Nd2US5 (Pnma), (011) facet, from the bulk band edges by ML-hybrid DFT (HSE06) (remark: 4f levels left out) -> VBM depth below vacuum 5.0 eV
Ag2HgSiTe2Se2 (C2), (711) facet, from the bulk band edges by ML-hybrid DFT (HSE06) -> VBM depth below vacuum 5.7 eV
Na2MnB6O11 (C2/c), (11-1) surface, from the bulk band edges by ML-DFT (r2SCAN) -> VBM depth below vacuum 5.2 eV
Ba2CoO3 (Immm), (001) facet, from the bulk band edges by ML-DFT (r2SCAN) -> VBM depth below vacuum 2.2 eV
CsAsSe2 (P21/c), (100) surface, from the bulk band edges by ML-hybrid DFT (HSE06) -> VBM depth below vacuum 4.5 eV
NaFeO2 (R-3m), (01-18) surface, from the bulk band edges by ML-hybrid DFT (HSE06) -> VBM depth below vacuum 5.2 eV
Mn3TeS2 (Ccc2), (110) facet, from the bulk band edges by ML-DFT (r2SCAN) -> VBM depth below vacuum 5.8 eV
MgHgAs4 (F222), (013) facet, from the bulk band edges by ML-r²SCAN+rVV10 -> VBM depth below vacuum 5.2 eV
chromium orthoniobate (CrNbO4) (C2/m), (001) facet, from the bulk band edges by ML-DFT (r2SCAN) -> VBM depth below vacuum 6.2 eV
Ca2MgO3 (P-3m1), (10-11) surface, from the bulk band edges by ML-hybrid DFT (HSE06) -> VBM depth below vacuum 4.8 eV
Ba2NiTeO6 (I4/mmm), (112) facet, from the bulk band edges by ML-hybrid DFT (HSE06) -> VBM depth below vacuum 6.9 eV
BaPbAl4O8 (Imm2), (130) facet, from the bulk band edges by ML-hybrid DFT (HSE06) -> VBM depth below vacuum 7.3 eV
Sc20NbCu3Se38S4 (Cm), (110) facet, from the bulk band edges by ML-r²SCAN+rVV10 -> VBM depth below vacuum 5.6 eV
LiCrSe2 (R3m), (11-20) surface, from the bulk band edges by ML-DFT (r2SCAN) -> VBM depth below vacuum 5.4 eV
C3H10CuO8 (P-1), (201) facet, from the bulk band edges by ML-DFT (r2SCAN) -> VBM depth below vacuum 5.9 eV
C7H5Br2NO (P212121), (001) facet, from the bulk band edges by ML-hybrid DFT (HSE06) -> VBM depth below vacuum 6.4 eV
rubidium nickel trichloride (RbNiCl3) (P63/mmc), (10-10) facet, from the bulk band edges by ML-hybrid DFT (HSE06) -> VBM depth below vacuum 6.9 eV
titanium(IV) oxide (TiO2) (P-1), (010) facet, from the bulk band edges by ML-DFT (r2SCAN) -> VBM depth below vacuum 7.8 eV
EuCoO3 (Pnma), (100) surface, from the bulk band edges by ML-r²SCAN+U -> VBM depth below vacuum 6.0 eV
Ca2SrTi3O9 (Cmm2), (010) facet, from the bulk band edges by ML-hybrid DFT (HSE06) -> VBM depth below vacuum 7.1 eV
GaAl3As4 (R3m), (0001) surface, from the bulk band edges by ML-hybrid DFT (HSE06) -> VBM depth below vacuum 5.4 eV
CaGd4O7 (Pmn21), (012) facet, from the bulk band edges by ML-hybrid DFT (HSE06) -> VBM depth below vacuum 5.9 eV
Ba(SbH3)(BH4)2 (Pnma), (100) facet, from the bulk band edges by ML-hybrid DFT (HSE06) -> VBM depth below vacuum 7.5 eV
Dy2MoO6 (C2/c), (100) surface, from the bulk band edges by ML-hybrid DFT (HSE06) (remark: 4f levels left out) -> VBM depth below vacuum 6.9 eV
TiGeF8 (R-3), (11-20) facet, from the bulk band edges by ML-DFT (r2SCAN) -> VBM depth below vacuum 11.3 eV
Pb2GaSbS5 (Cmc21), (100) facet, from the bulk band edges by ML-hybrid DFT (HSE06) -> VBM depth below vacuum 5.6 eV
SrAg2F8 (I422), (001) facet, from the bulk band edges by ML-hybrid DFT (HSE06) -> VBM depth below vacuum 10.8 eV
GdAuO3 (Pbcm), (010) facet, from the bulk band edges by ML-hybrid DFT (HSE06) -> VBM depth below vacuum 6.9 eV
MnNiF4 (P21/c), (010) surface, from the bulk band edges by ML-r²SCAN+U -> VBM depth below vacuum 6.7 eV
Mg2TeSe (P3m1), (11-20) facet, from the bulk band edges by ML-r²SCAN+rVV10 -> VBM depth below vacuum 5.9 eV
scandium(III) nitride (ScN) (F-43m), (110) facet, from the bulk band edges by ML-hybrid DFT (HSE06) -> VBM depth below vacuum 4.5 eV
BaMg5As4 (P-3m1), (0001) facet, from the bulk band edges by ML-hybrid DFT (HSE06) -> VBM depth below vacuum 3.9 eV